Predictions of a model fitted to DFT for real and hypothetical materials

We ran ML-DFT (r2SCAN) on V3Mn8Ga (space group P3m1) and found that its lead of parallel spins over the best other order is -175 meV per magnetic atom.
We ran ML-DFT (r2SCAN) on Ge2Ni3Si (space group Pmc21) and found that its width of hyperbolic range is 0.00 eV.
We ran ML-DFT (r2SCAN) on AsS3Y4 (space group I4/mmm) and found that its mean sound speed is 3.7 km/s.
We ran ML-DFT (r2SCAN) on F5SrZr (space group P21/c) and found that its widest phonon gap is 5 cm-1.
When hexagonal RuScSi is calculated with ML-DFT (r2SCAN), the unscreened plasma energy of free electrons is 2.5 eV.
When ZnS(001) contacted by La3Sn7 is calculated with ML-r2SCAN with HSE06 band edges (remark: this method failed a lab check), the hole barrier is 2.5 eV.
When Au2O4Sr (space group I41/a) is calculated with ML-DFT (r2SCAN), the estimated least direct gap slope with log volume is -1.9 eV.
We ran ML-r2SCAN+rVV10 on SbF5 (antimony pentafluoride) (space group Pbcm) and found that its elastic constant (C12) is 9 GPa.
We ran ML-DFT (r2SCAN) on Fe2GeMg4Si (space group Pm-3m) and found that its unscreened plasma energy of free electrons is 3.0 eV.
When I-42d CdSiAs2(110) on P3121 GaAsO4(0001) is calculated with ML-r2SCAN+rVV10, the interface dipole is -1.0 eV.
When ClO8Si2Y3 (space group C2/c) (calculated at 300 K) is calculated with ML-DFT (r2SCAN), the frequency below which heat is carried (90%) is 316 cm-1.
We ran ML-r2SCAN+rVV10 on B16Hf3Sc (space group P4/mbm) and found that its Debye temperature is 649 K.
When In2Ag2AsI2F18 (space group Pmn21) is calculated with ML-DFT (r2SCAN), the highest phonon frequency is 691 cm-1.
When Cd3MnFe8O16 (space group P6122) is calculated with ML-r2SCAN+U, the electron mass (in the ab plane) is 3 m_e.
When Ca2Pt2Si3 (space group C2/m) is calculated with ML-DFT (r2SCAN), the resistivity times mean free path along worst axis is 25 ×10⁻¹⁶ Ω m².
When Al5As3Se3 (space group Pmm2) is calculated with ML-r2SCAN+rVV10 and r2SCAN, the strongest infrared line is 352 cm-1.
We ran ML-r2SCAN+rVV10 on Ba2Mg2BiAsO (space group I4mm) (at 300 K) and found that its lattice thermal conductivity in 100 nm grains is 2.3 W/(m K).
When K3O24Si4Sr5V4 (space group P4/mmm) is calculated with ML-DFT (r2SCAN), the net moment is 0.00 μB/atom.
We ran ML-DFT (r2SCAN) on C3Sb7 (space group P63mc) and found that its colour CIELAB (L*) is 76.
When YBa3Al (space group Cmmm) is calculated with ML-DFT (r2SCAN), the reflectance (633 nm) is 52 %.
We ran ML-DFT (r2SCAN) on Au3Re (space group Pm-3m) and found that its Debye temperature is 170 K.
When Ca3Fe4O24Sb6 (space group P-1) is calculated with ML-r2SCAN+U shifted to the HSE06 gap, the direct absorption at 589 nm is 0 per μm.
We ran ML-DFT (r2SCAN) on Ga5Cu2As5Rh3 (space group F-43m) and found that its mean phonon frequency is 155 cm-1.
We ran ML-DFT (r2SCAN) on Ag4Ba3Ta4 (space group Immm) and found that its permittivity at 633 nm (ε1) is -1.